Surrogate-model predictions

formula	space group	case	functional	remark	result
4H-SiC	P6_3mc, hexagonal	substitutional beryllium impurity at the silicon site complexed with lithium in an interstitial position	estimated hybrid DFT (HSE06)	-	pair binding energy (positive means attraction) for Be_Si^{-} + Li_i^{+} ⇌ (Be_Si-Li_i)^{0} 1.46 eV
alpha-quartz SiO2	P3221	As on Si's site next to Y on Si's site	surrogate hybrid DFT (HSE06)	shallow levels aren't counted	(0/2−) transition level below the conduction band 2.43 eV
beta-Si3N4	-	substitutional hafnium impurity at the silicon site complexed with a substitutional niobium impurity at the silicon site	ML-estimated hybrid DFT (HSE06)	-	pair binding energy (positive means attraction) for Hf_Si^{0} + Nb_Si^{0} ⇌ (Hf_Si-Nb_Si)^{0} 0.4 eV
argutite (GeO2)	-	substitutional nitrogen impurity at the oxygen site complexed with copper in an interstitial position	ML-estimated hybrid DFT (HSE06)	shallow levels aren't counted	(3+/2+) triple donor level above the valence band 0.18 eV
alpha-Al2O3	-	substitutional indium impurity at the aluminum site complexed with a substitutional antimony impurity at the aluminum site	surrogate hybrid DFT (HSE06)	shallow levels aren't counted	(2−/4−) transition level above the valence band 8 eV
diamond cubic Si	Fd-3m, cubic	substitutional platinum atom complexed with interstitial silicon	ML-hybrid DFT (HSE06)	-	pair binding energy (positive means attraction) for neutral defects 2.51 eV
2H-WSe2	-	substitutional titanium impurity at the tungsten site complexed with the tungsten vacancy	surrogate hybrid DFT (HSE06)	-	pair binding energy (positive means attraction) for Fermi level in the middle of the gap 0.53 eV
zinc-blende AlAs	F-43m	Fe on Al's site next to a vacancy of As	estimated hybrid DFT (HSE06)	shallow levels aren't counted	(−/2−) double acceptor level above the valence band 1.76 eV
tetragonal SrTiO3	I4/mcm, tetragonal	substitutional manganese impurity at the strontium site complexed with a substitutional sodium impurity at the strontium site	ML-hybrid DFT (HSE06)	shallow levels aren't counted	(−/2−) double acceptor level below the conduction band 0.4 eV
tetragonal ZrO2	-	migration of the cobalt interstitial, singly positive	surrogate DFT (r2SCAN)	-	migration barrier 1.91 eV
HfZrO4	Pc	interstitial H next to interstitial Mn, an ordered alloy	ML-estimated hybrid DFT (HSE06)	-	pair binding energy (positive means attraction) for neutral defects 1.7 eV
sphalerite ZnTe	-	substitutional magnesium impurity at the zinc site complexed with a substitutional magnesium impurity at the zinc site	ML-hybrid DFT (HSE06)	-	pair binding energy (positive means attraction) for neutral defects 0.06 eV
rhombohedral LaAlO3	-	substitutional calcium impurity at the lanthanum site complexed with sodium in an interstitial position	ML-hybrid DFT (HSE06)	-	pair binding energy (positive means attraction) for Fermi level at the valence band maximum 0.22 eV
bixbyite In2O3	-	substitutional nitrogen impurity at the oxygen site complexed with a substitutional sulfur impurity at the oxygen site	surrogate hybrid DFT (HSE06)	shallow levels aren't counted	(5+/3+) transition level above the valence band 0.46 eV
wurtzite AlN	-	substitutional iron impurity at the aluminum site complexed with interstitial nitrogen	ML-estimated hybrid DFT (HSE06)	-	pair binding energy (positive means attraction) for neutral defects 1.14 eV
monoclinic HfO2	-	substitutional tungsten impurity at the hafnium site complexed with sodium in an interstitial position	ML-estimated hybrid DFT (HSE06)	-	pair binding energy (positive means attraction) for neutral defects 1.14 eV